Values estimated by a neural network for real and hypothetical materials (not simulated directly).

Compound, Space group, Theory, Eg (r2SCAN+SOC) [eV]
Cs3Rb2Si5, "R3, No. 146", ML-r2SCAN + SOC, 1.55